Ag3PdGaO4 (010) (space group P-1); ML-RPBE; adsorption energy of atomic nitrogen at the GGA-RPBE level 2.5 eV
PmZrCu4Si4 (103) (space group P4/mmm); ML-DFT-r2SCAN; work function Φ 4.2 eV
a-Al2O3–SiO2–La2O3 (60.5 mol% Al2O3, 31.9 mol% SiO2, 7.6 mol% La2O3); ML-DFT-r2SCAN (remark: a learned potential made the glass); static relative permittivity 9
La6Al2SiS14 (space group P3); ML-DFT-r2SCAN; effective mass of a hole (m*_h) 1.6 m₀
Mg3MnSn2O9 (space group P-3m1); ML-DFT-HSE06; estimated VBM–CBM gap 3.3 eV
Cd0.8125Mg0.1875Se0.375Te0.625/InSb on CdTe(001); ML-HSE06 with spin–orbit coupling (remark: this method failed a lab check); ΔE_v (Cd0.8125Mg0.1875Se0.375Te0.625 relative to InSb) -0.9 eV
GdMg2Tl2SbPt5 (space group P4/mmm); ML-DFT-r2SCAN; ω_p 4.4 eV
Ge4Se3O (space group P-1); ML-r2SCAN+rVV10; r2SCAN-BTE orientationally averaged lattice thermal conductivity at room temperature in the isotopically pure limit 4 W/(m K)